Calculated results with some random noise added

Formula & Space group & Case & Theory & Remark & Result \\
\hline
monoclinic HfO$_2$ & - & calcium atom occupying a hafnium lattice site neighboring a strontium atom occupying a hafnium lattice site (CaHf–SrHf) & approximate HSE06 hybrid DFT & the host may rearrange around Ca_Hf–Sr_Hf(0); the host may rearrange around Ca_Hf(0); the host may rearrange around Sr_Hf(0) & binding energy (positive if they attract) (between neutral defects) 0.63 eV \\
4H-SiC & P63mc & F on C's site next to a vacancy of C & approximate HSE06 hybrid DFT & - & binding energy (positive if they attract) (F_C(+1) + v_C(+2) → F_C–v_C(+3)) 0.05 eV \\
Al2O3 & R-3c & Ag migration by the interstitial mechanism, corundum, charge +1 & approximate HSE06 hybrid DFT & - & migration barrier (within the (0 0 1) plane) 1.43 eV \\
monoclinic ZrO$_2$ & - & lanthanum atom occupying a zirconium lattice site neighboring fluorine in an interstitial position (La$_{\mathrm{Zr}}$–F$_{\mathrm{i}}$) & approximate HSE06 hybrid DFT & F_i can rearrange into a lower defect & binding energy (positive if they attract) (La_Zr(-1) + F_i(-1) → La_Zr–F_i(-2)) 0.72 eV \\
wurtzite GaN & - & manganese atom occupying a gallium lattice site neighboring a phosphorus atom occupying a nitrogen lattice site (MnGa–PN) & approximate HSE06 hybrid DFT & - & transition level above valence band (+2/+1) 0.39 eV \\
monoclinic Ga$_2$O$_3$ & - & germanium atom occupying a gallium lattice site neighboring an indium atom occupying a gallium lattice site (GeGa–InGa) & approximate HSE06 hybrid DFT & - & binding energy (positive if they attract) (Ge_Ga(+1) + In_Ga(0) → Ge_Ga–In_Ga(+1)) 0.19 eV \\
HfZrO$_4$ & Pc, monoclinic & strontium atom occupying a hafnium lattice site neighboring a strontium atom occupying a hafnium lattice site (SrHf–SrHf), an ordered alloy & approximate HSE06 hybrid DFT & - & binding energy (positive if they attract) (Sr_Hf(-2) + Sr_Hf(0) → Sr_Hf–Sr_Hf(-2)) 0.12 eV \\
wurtzite AlN & P6$_3$mc, hexagonal & boron atom occupying an aluminum lattice site neighboring a nitrogen monovacancy (BAl–VN) & approximate HSE06 hybrid DFT & B_Al–v_N(-3) can rearrange into a lower defect; B_Al–v_N can rearrange into a lower defect & transition level above valence band (-1/-3) 5.5 eV \\
c-Si & - & phosphorus at a substitutional site neighboring nickel in an interstitial position (P$_{\mathrm{Si}}$–Ni$_{\mathrm{i}}$) & approximate HSE06 hybrid DFT & - & transition level above valence band (+1/0) 1.02 eV \\